Surrogate-model predictions

Q: What does ML-estimated HSE06 give for a pair made of germanium-site titanium and germanium-site magnesium in α-quartz germanium oxide?
A: The binding energy of the complex (> 0 is attractive) for Mg$_{Ge}^{×}$ + Ti$_{Ge}^{×}$ → (Mg$_{Ge}$–Ti$_{Ge}$)$^{×}$ is 0.7 eV.

Q: What does ML-estimated HSE06 give for a pair made of interstitial oxygen and gallium-site iron in InGaZnO$_{4}$ (indium gallium zinc oxide) (space group P2/m) (ordered mixed crystal)?
A: The binding energy of the complex (> 0 is attractive) for neutral pair from neutral constituents is 0.17 eV.